Within ML-r²SCAN+rVV10, non-crystalline 42Li₂O-18.8La₂O₃-17.9Lu₂O₃-21.4MgO (mol%) (remark: a learned potential made the glass) is found to have a mass density (ρ) of 5.49 g cm⁻³.

non-crystalline Hf₀.₅₆Mg₀.₄₄O₁.₄₂₄N₀.₀₉₁ was studied in ML-r²SCAN+rVV10 (remark: a learned potential made the glass), where its mass density (ρ) equals 7.39 g cm⁻³.

non-crystalline 85.2Nb₂O₅-14.8TiO₂ (mol%) was studied in ML-r²SCAN+rVV10 (remark: a learned potential made the glass), where its mass density (ρ) equals 4.13 g cm⁻³.

non-crystalline Ge₄₁In₇Te₅₂ was studied in ML-r²SCAN+rVV10 (remark: a learned potential made the glass), where its mass density (ρ) equals 5.59 g cm⁻³.

amorphous Al56Si23W21 oxide was studied in ML-r²SCAN+rVV10 (remark: a learned potential made the glass), where its mass density (ρ) equals 3.81 g cm⁻³.

amorphous Ta10Te90 was studied in ML-r²SCAN+rVV10 (remark: a learned potential made the glass), where its mass density (ρ) equals 5.92 g cm⁻³.

Within ML-r²SCAN+rVV10, amorphous B82Y18 oxynitride with 22% N (remark: a learned potential made the glass) is found to have a mass density (ρ) of 2.85 g cm⁻³.

amorphous B50Si41Ta9 oxide was studied in ML-r²SCAN+rVV10 (remark: a learned potential made the glass), where its mass density (ρ) equals 2.59 g cm⁻³.

Within ML-r²SCAN+rVV10, non-crystalline 28.2Nb₂O₅-44.9SiO₂-26.9ZrO₂ (mol%) (remark: a learned potential made the glass) is found to have a mass density (ρ) of 3.77 g cm⁻³.

Within ML-DFT (r2SCAN), non-crystalline Ni₇₅Al₇Ta₁₂N₆ (remark: a learned potential made the glass) is found to have a mass density (ρ) of 9.96 g cm⁻³.

non-crystalline Ge₂₇Sb₂₂Te₃₆S₁₅ was studied in ML-r²SCAN+rVV10 (remark: a learned potential made the glass), where its mass density (ρ) equals 5.26 g cm⁻³.

Within ML-r²SCAN+rVV10, amorphous Bi59Ta41 oxide (remark: a learned potential made the glass) is found to have a mass density (ρ) of 8.42 g cm⁻³.

Within ML-r²SCAN+rVV10, non-crystalline 38.3P₂O₅-58.2TiO₂-3.5Nb₂O₅ (mol%) (remark: a learned potential made the glass) is found to have a mass density (ρ) of 3.11 g cm⁻³.

non-crystalline As₂Se₅₃Ag₃₉Te₆ was studied in ML-r²SCAN+rVV10 (remark: a learned potential made the glass), where its mass density (ρ) equals 6.67 g cm⁻³.

Within ML-DFT (r2SCAN), a-Fe₆₁B₁₄Zr₂₅ (remark: a learned potential made the glass) is found to have a mass density (ρ) of 7.11 g cm⁻³.

amorphous W96Ni4 oxide was studied in ML-r²SCAN+rVV10 (remark: a learned potential made the glass), where its mass density (ρ) equals 5.39 g cm⁻³.

Within ML-r²SCAN+rVV10, non-crystalline 89Al₂O₃-11Y₂O₃ (mol%) (remark: a learned potential made the glass) is found to have a mass density (ρ) of 3.43 g cm⁻³.

Within ML-r²SCAN+rVV10, amorphous S57Sb2Se41 (remark: a learned potential made the glass) is found to have a mass density (ρ) of 3.03 g cm⁻³.

Within ML-DFT (r2SCAN), a-Co₄₄Ta₃₄Fe₁₃Sr₉ (remark: a learned potential made the glass) is found to have a mass density (ρ) of 10.88 g cm⁻³.

non-crystalline 78.9HfO₂-11.1Ta₂O₅-10SiO₂ (mol%) was studied in ML-r²SCAN+rVV10 (remark: a learned potential made the glass), where its mass density (ρ) equals 8.48 g cm⁻³.

amorphous Ni74Sb22Cu4 was studied in ML-DFT (r2SCAN) (remark: a learned potential made the glass), where its mass density (ρ) equals 8.90 g cm⁻³.

Within ML-DFT (r2SCAN), a-Mo₇₀Hf₁₈Al₁₂ (remark: a learned potential made the glass) is found to have a mass density (ρ) of 10.08 g cm⁻³.

amorphous Hf60Al21Zr13Si6 oxide was studied in ML-r²SCAN+rVV10 (remark: a learned potential made the glass), where its mass density (ρ) equals 7.50 g cm⁻³.

Within ML-r²SCAN+rVV10, amorphous P70Si16Zr14 oxynitride with 44% N (remark: a learned potential made the glass) is found to have a mass density (ρ) of 3.19 g cm⁻³.